Rough figures, taken from calculations and perturbed at random

Within approximate HSE06, mobile interstitial Cu, q = +1 in Al2O3 (R-3c) (corundum) is found to have a kinetic barrier to long-range diffusion (within the (0 0 1) plane) of 2.09 eV.
Within approximate HSE06, the N-on-Si substitution adjacent to Se on the Si sublattice in diamond cubic Si (Fd-3m) is found to have a binding energy when E_F lies at mid-gap of 2.59 eV.
A nearest-neighbor pair of a Zn atom occupying an Al site and S substituting for N in wurtzite AlN (P63mc) was studied in approximate HSE06, where its equilibrium binding energy at the conduction band's bottom equals 1.02 eV.
Within approximate r2SCAN, Al on interstitial sites with charge +3 in GaP (F-43m) (zinc-blende) is found to have an activation energy for migration (in all three dimensions) of 0.82 eV.
Within approximate HSE06, N occupying one C site as a nearest neighbour of one Be atom in place of a host C atom in cubic diamond (C) is found to have a thermodynamic charge transition level (0/-1) from the valence band of 1.02 eV.
Within approximate HSE06, the Cl_Se-Cl_Se pair in bulk 2H-WSe2 (remark: Cl_Se–Cl_Se(+2) has its parts in two layers) is found to have a +2/0 thermodynamic level (from VBM) of 1.06 eV.
The Mg_Cu-Mg_Cu pair in cuprite Cu2O was studied in approximate HSE06, where its association energy for Mg_Cu(+1) + Mg_Cu(+1) → Mg_Cu–Mg_Cu(+2) equals -0.04 eV.
Within approximate HSE06, Mg migration by the vacancy mechanism in GaAs (F-43m) (zinc-blende, on Ga's site, paired with a vacancy of Ga, charge -4) (remark: The guest and the vacancy have formal charges of one sign, so they may repel, and be kept together only by the definition; In r2SCAN a form with the empty site further from the guest, or the host further rearranged, lies up to 0.2 eV below the lowest compact form; The r2SCAN search in 216 sites also met a path whose top is at only about 1.8 eV) is found to have a long-range migration barrier (in all three dimensions) of 2.1 eV.
Within approximate HSE06, Ga on Sn's site next to Ga on Sn's site in rutile SnO2 is found to have a binding energy for all-neutral constituents of 0.19 eV.
Within approximate HSE06, a complex of nitrogen substituting for oxygen and a gallium vacancy in monoclinic Ga2O3 (remark: N_O–v_Ga can rearrange into a lower defect; v_Ga can rearrange into a lower defect) is found to have a charge-neutral pair binding energy of 2.87 eV.
A complex of substitutional Ca on the Zr sublattice and a Ta atom occupying a Zr site in m-ZrO2 was studied in approximate HSE06, where its transition level above valence band (-1/-2) equals 5.18 eV.
Interstitial O in α-quartz SiO2 was studied in approximate HSE06, where its transition level above valence band (0/-1) equals 3.74 eV.